Within ML-r2SCAN+rVV10, Nb(110) on Nb2O5(110) (B-type pentoxide structure) (remark: this method failed a lab check) is found to have a separation work of 2.4 J/m².
Within ML-r2SCAN+rVV10, V(110) on MoN-ended MoN(11−20) (δ-MoN structure) (remark: this method failed a lab check) is found to have a separation work of 5.2 J/m².
Within ML-r2SCAN+rVV10, hafnium germanate (001) with a molybdenum(110) overlayer (remark: this method failed a lab check) is found to have a separation work of 2.2 J/m².
Pd(001) on B-ended MoB2(0001) (rhombohedral MoB2 structure) was studied in ML-r2SCAN+rVV10 (remark: this method failed a lab check), where its separation work equals 4.1 J/m².
Within ML-r2SCAN+rVV10, tantalum monoboride (111) with a nickel(001) overlayer (remark: this method failed a lab check) is found to have a separation work of 5.0 J/m².
Within ML-r2SCAN+rVV10, NiAl(110) on Y2SiO5(−111) (X2 oxyorthosilicate structure) (remark: this method failed a lab check) is found to have a separation work of 1.1 J/m².
Within ML-r2SCAN+rVV10, strontium fluoride (111) with a gallium(010) overlayer (remark: this method failed a lab check) is found to have a separation work of 0.3 J/m².
Within ML-r2SCAN+rVV10, yttrium diboride (10−11) with a cobalt(0001) overlayer (remark: this method failed a lab check) is found to have a separation work of 3.3 J/m².
potassium chloride (110) with a tin(100) overlayer was studied in ML-r2SCAN+rVV10 (remark: this method failed a lab check), where its separation work equals 0.3 J/m².
Ti-ended Ti2SC(0001) with a titanium(0001) overlayer was studied in ML-r2SCAN+rVV10 (remark: this method failed a lab check), where its separation work equals 4.3 J/m².
Within ML-r2SCAN+rVV10, Ti-ended titanium diboride (0001) with a niobium(110) overlayer (remark: this method failed a lab check) is found to have a separation work of 4.8 J/m².
tungsten disilicide (001) with a Cu3Au(111) overlayer was studied in ML-r2SCAN+rVV10 (remark: this method failed a lab check), where its separation work equals 3.1 J/m².
ruthenium dioxide (100) with a bismuth(0001) overlayer was studied in ML-r2SCAN+rVV10 (remark: this method failed a lab check), where its separation work equals 0.8 J/m².
barium oxide (110) with a hafnium(0001) overlayer was studied in ML-r2SCAN+rVV10 (remark: this method failed a lab check), where its separation work equals 1.9 J/m².
Nb-ended niobium diboride (0001) with a CuZn(110) overlayer was studied in ML-r2SCAN+rVV10 (remark: this method failed a lab check), where its separation work equals 4.1 J/m².
In(101) on CuAlO2(01−12) (delafossite structure) was studied in ML-r2SCAN+rVV10 (remark: this method failed a lab check), where its separation work equals 0.7 J/m².
Within ML-r2SCAN+rVV10, rock salt-type tantalum nitride (110) with a cadmium(0001) overlayer (remark: this method failed a lab check) is found to have a separation work of 2.1 J/m².
Within ML-r2SCAN+rVV10, lanthanum gallate (120) with a palladium(111) overlayer (remark: this method failed a lab check) is found to have a separation work of 1.4 J/m².
Within ML-r2SCAN+rVV10, Sn(100) on BaO-ended BaTiO3(001) (cubic perovskite structure) (remark: this method failed a lab check) is found to have a separation work of 0.5 J/m².
layered boron nitride-type boron nitride (0001) with a rhenium(0001) overlayer was studied in ML-r2SCAN+rVV10 (remark: this method failed a lab check), where its separation work equals 0.6 J/m².
Within ML-r2SCAN+rVV10, hafnium germanate (001) with an AgMg(110) overlayer (remark: this method failed a lab check) is found to have a separation work of 1.2 J/m².
Al-ended Ti2AlN(0001) with an antimony(0001) overlayer was studied in ML-r2SCAN+rVV10 (remark: this method failed a lab check), where its separation work equals 0.8 J/m².
Within ML-r2SCAN+rVV10, tantalum disilicide (0001) with an iron(110) overlayer (remark: this method failed a lab check) is found to have a separation work of 4.8 J/m².
MoN-ended molybdenum mononitride (11−20) with a nickel monoaluminide (110) overlayer was studied in ML-r2SCAN+rVV10 (remark: this method failed a lab check), where its separation work equals 3.0 J/m².